Properties predicted by machine learning for real and hypothetical materials (not first-principles results)

compound & space group & case & theory & remark & result \\
\hline
In$_7$TlTe$_4$Se$_8$ & P3m1, #156 & - & ML-r2SCAN+D4 & - & energy of formation -0.54 eV/atom \\
Ni$_4$Si$_3$P & Pm, #6 & - & ML-r2SCAN & - & shear modulus 84 GPa \\
RaNH & R32, #155 & nitrogen vacancy migration, ion charge: -3, path: the easiest & ML-r2SCAN on a learned potential's paths & - & migration barrier 1.04 eV \\
Sr$_5$Si$_3$/AlN(000-1) metal-semiconductor junction & - & - & ML-r2SCAN with HSE06 band edges & this method failed a lab check & electron barrier 3.19 eV \\
amorphous Ga96Ti4 oxide & - & - & ML-HSE06 & a learned potential made the glass & predicted gap with tail states 4.10 eV \\
Zr$_2$SrO$_5$ & P1, #1 & - & ML-r2SCANh & without LO-TO splitting & top optical phonon 795 cm-1 \\
MoCu$_2$Al$_2$As$_2$H$_2$O$_{14}$ & P2, #3 & - & ML-r2SCAN+U & without LO-TO splitting & top optical phonon 3290 cm-1 \\
trigonal Ti$_2$O(01-11) on top of C15 HfMo$_2$(100) & - & - & ML-r2SCAN+rVV10 & this method failed a lab check & work of separation 3.91 J/m² \\
LiZr3Ru4 & I4/mmm & (116) surface & ML-r2SCAN & - & work function 3.77 eV \\
BeHfSe2 & P63mc & - & ML-r2SCAN & - & electronic permittivity 12.1 \\
K$_2$PtC$_4$N$_4$ & P2$_1$/c, #14 & - & ML-r2SCAN & - & mean electron mass 1.17 m_e \\
CdAl10O16 & R3m & interstitial H & an ML model of the study of a defect (r2SCAN, against HSE06's band edges, with one trapped carrier's self-interaction removed) & further charges may be stable & defect's formation energy in mid-gap, under the growth that favours it 0.82 eV \\
Zr–Te–Se glass (8 at.% Zr, 24 at.% Te and 68 at.% Se) & - & - & ML-r2SCAN+rVV10 & a learned potential made the glass & density 4.78 g/cm³ \\
LaCa$_{12}$Sr$_3$ & P4/mmm, #123 & (001) face & ML-PBEsol & - & work function 2.74 eV \\
AgBa$_2$O$_2$Cl & R-3m, #166 & neutral oxygen vacancy, O-rich & ML-r2SCAN & - & defect formation energy 3.95 eV \\
SrLa2Nb2WO12 & C2/c & - & ML-r2SCAN & - & electronic permittivity 4.03 \\